Na6Li2VSb3F20 [P-1, No. 2] by ML-r2SCAN -> mean electron mass 31 m_e
C13H8AuN3S2 [C2] by ML-r2SCAN+rVV10 -> mean electron mass 4.0 m_e
Ge19H13Nb3 [P-3, No. 147] by ML-r2SCAN+rVV10 -> mean electron mass 0.60 m_e
NiSb2F8·6H2O [P21/c, No. 14] by ML-r2SCAN+U+rVV10 -> mean electron mass 11.3 m_e
C16H12N2CdO8S4 [P-1, No. 2] by ML-r2SCAN+rVV10 -> mean electron mass 7.3 m_e
Cs16K2Rb14CaMg7P16 [R-3m, No. 166] by ML-r2SCAN+rVV10 -> mean electron mass 0.30 m_e
LiCr2(PO4)2·2H2O [P1] by ML-r2SCAN+U -> mean electron mass 6.1 m_e
CsLa2UZnS7 [P31c, No. 159] by ML-r2SCAN+rVV10 -> mean electron mass 8.2 m_e